{"compound": "a-TaSiSeS (atomic ratio Ta:Si:Se:S = 43:10:25:22)", "method": "ML-r2SCAN with HSE06's shift", "remark": "a learned potential made the glass; this method failed a lab check", "predicted Tauc optical gap [eV]": 2.3}
{"compound": "a-ZnSiSb (atomic ratio Zn:Si:Sb = 13:80:7)", "method": "ML-r2SCAN with HSE06's shift", "remark": "a learned potential made the glass; this method failed a lab check", "predicted Tauc optical gap [eV]": 1.1}
{"compound": "a-W20.2Ti4.3Sc2.4O73", "method": "ML-r2SCAN with HSE06's shift", "remark": "a learned potential made the glass; this method failed a lab check", "predicted Tauc optical gap [eV]": 4.1}
{"compound": "a-GePSeS (atomic ratio Ge:P:Se:S = 49:8:26:17)", "method": "ML-r2SCAN with HSE06's shift", "remark": "a learned potential made the glass; this method failed a lab check", "predicted Tauc optical gap [eV]": 0.7}
{"compound": "a-La14.1Ta12.7Al4.8Hf2.7O65.6", "method": "ML-r2SCAN with HSE06's shift", "remark": "a learned potential made the glass; this method failed a lab check", "predicted Tauc optical gap [eV]": 5.1}
{"compound": "a-GeSiAsS (atomic ratio Ge:Si:As:S = 46:37:10:7)", "method": "ML-r2SCAN with HSE06's shift", "remark": "a learned potential made the glass; this method failed a lab check", "predicted Tauc optical gap [eV]": 0.8}
{"compound": "amorphous Al37B26Si26Ge11 oxide", "method": "ML-r2SCAN with HSE06's shift", "remark": "a learned potential made the glass; this method failed a lab check", "predicted Tauc optical gap [eV]": 5.7}
{"compound": "a-Hf–Ti–Sr–O–N (29.5 at.% Hf, 6.1 at.% Ti, 4.8 at.% Sr, 26.8 at.% O and 32.8 at.% N)", "method": "ML-r2SCAN with HSE06's shift", "remark": "a learned potential made the glass; this method failed a lab check", "predicted Tauc optical gap [eV]": 3.0}
{"compound": "a-GeAsTeSe (atomic ratio Ge:As:Te:Se = 25:4:48:23)", "method": "ML-r2SCAN with HSE06's shift", "remark": "a learned potential made the glass; this method failed a lab check", "predicted Tauc optical gap [eV]": 0.8}
{"compound": "a-AgSiS (atomic ratio Ag:Si:S = 11:40:49)", "method": "ML-r2SCAN with HSE06's shift", "remark": "a learned potential made the glass; this method failed a lab check", "predicted Tauc optical gap [eV]": 1.9}
{"compound": "a-Ta14.8W6.6Bi5.7La3O69.9", "method": "ML-r2SCAN with HSE06's shift", "remark": "a learned potential made the glass; this method failed a lab check", "predicted Tauc optical gap [eV]": 4.1}
{"compound": "a-Si–La–O–N (33.1 at.% Si, 6.3 at.% La, 30.3 at.% O and 30.3 at.% N)", "method": "ML-r2SCAN with HSE06's shift", "remark": "a learned potential made the glass; this method failed a lab check", "predicted Tauc optical gap [eV]": 4.8}
{"compound": "amorphous Zr78P22 oxynitride with 40% N", "method": "ML-r2SCAN with HSE06's shift", "remark": "a learned potential made the glass; this method failed a lab check", "predicted Tauc optical gap [eV]": 3.4}
{"compound": "a-Ba20Zr10Hf10O60", "method": "ML-r2SCAN with HSE06's shift", "remark": "a learned potential made the glass; this method failed a lab check", "predicted Tauc optical gap [eV]": 5.1}
{"compound": "a-AgGeTeS (atomic ratio Ag:Ge:Te:S = 6:19:31:44)", "method": "ML-r2SCAN with HSE06's shift", "remark": "a learned potential made the glass; this method failed a lab check", "predicted Tauc optical gap [eV]": 0.9}
{"compound": "a-Mg14.7Ge10.7Nb9.9B1.5O63.2", "method": "ML-r2SCAN with HSE06's shift", "remark": "a learned potential made the glass; this method failed a lab check", "predicted Tauc optical gap [eV]": 4.6}
{"compound": "a-GaS (atomic ratio Ga:S = 45:55)", "method": "ML-r2SCAN with HSE06's shift", "remark": "a learned potential made the glass; this method failed a lab check", "predicted Tauc optical gap [eV]": 2.4}
{"compound": "a-Si–B–O–N (37 at.% Si, 5 at.% B, 11 at.% O and 47 at.% N)", "method": "ML-r2SCAN with HSE06's shift", "remark": "a learned potential made the glass; this method failed a lab check", "predicted Tauc optical gap [eV]": 4.6}
{"compound": "a-Si–Al–Nb–O–N (26.9 at.% Si, 4.2 at.% Al, 4.2 at.% Nb, 52.3 at.% O and 12.3 at.% N)", "method": "ML-r2SCAN with HSE06's shift", "remark": "a learned potential made the glass; this method failed a lab check", "predicted Tauc optical gap [eV]": 4.0}
{"compound": "a-Sn29.38Ti3.67Al0.33O66.61", "method": "ML-r2SCAN with HSE06's shift", "remark": "a learned potential made the glass; this method failed a lab check", "predicted Tauc optical gap [eV]": 2.6}
{"compound": "amorphous Al52Ta48 oxide", "method": "ML-r2SCAN with HSE06's shift", "remark": "a learned potential made the glass; this method failed a lab check", "predicted Tauc optical gap [eV]": 4.9}
{"compound": "a-ZrSbSeS (atomic ratio Zr:Sb:Se:S = 31:43:7:19)", "method": "ML-r2SCAN with HSE06's shift", "remark": "a learned potential made the glass; this method failed a lab check", "predicted Tauc optical gap [eV]": 1.4}
{"compound": "a-GaGeS (atomic ratio Ga:Ge:S = 37:32:31)", "method": "ML-r2SCAN with HSE06's shift", "remark": "a learned potential made the glass; this method failed a lab check", "predicted Tauc optical gap [eV]": 0.9}
{"compound": "a-GaSe (atomic ratio Ga:Se = 22:78)", "method": "ML-r2SCAN with HSE06's shift", "remark": "a learned potential made the glass; this method failed a lab check", "predicted Tauc optical gap [eV]": 1.3}
{"compound": "a-B17.3Si13.1P5O64.6", "method": "ML-r2SCAN with HSE06's shift", "remark": "a learned potential made the glass; this method failed a lab check", "predicted Tauc optical gap [eV]": 7.9}
{"compound": "amorphous Ga21Ge15Te64", "method": "ML-r2SCAN with HSE06's shift", "remark": "a learned potential made the glass; this method failed a lab check", "predicted Tauc optical gap [eV]": 0.7}
{"compound": "a-Si–Al–O–N (25.7 at.% Si, 18.6 at.% Al, 8.4 at.% O and 47.3 at.% N)", "method": "ML-r2SCAN with HSE06's shift", "remark": "a learned potential made the glass; this method failed a lab check", "predicted Tauc optical gap [eV]": 4.6}
{"compound": "a-GaSbSe (atomic ratio Ga:Sb:Se = 9:28:63)", "method": "ML-r2SCAN with HSE06's shift", "remark": "a learned potential made the glass; this method failed a lab check", "predicted Tauc optical gap [eV]": 1.4}
{"compound": "amorphous Y72Al13Zr10Hf5 oxynitride with 12% N", "method": "ML-r2SCAN with HSE06's shift", "remark": "a learned potential made the glass; this method failed a lab check", "predicted Tauc optical gap [eV]": 4.0}
{"compound": "a-B19.5Ti6.9Ge6.9Nb2.9O63.9", "method": "ML-r2SCAN with HSE06's shift", "remark": "a learned potential made the glass; this method failed a lab check", "predicted Tauc optical gap [eV]": 4.7}
{"compound": "a-Si–Ga–O–N (26.5 at.% Si, 13.6 at.% Ga, 32.9 at.% O and 27 at.% N)", "method": "ML-r2SCAN with HSE06's shift", "remark": "a learned potential made the glass; this method failed a lab check", "predicted Tauc optical gap [eV]": 4.3}
{"compound": "a-SiTeS (atomic ratio Si:Te:S = 17:69:14)", "method": "ML-r2SCAN with HSE06's shift", "remark": "a learned potential made the glass; this method failed a lab check", "predicted Tauc optical gap [eV]": 0.7}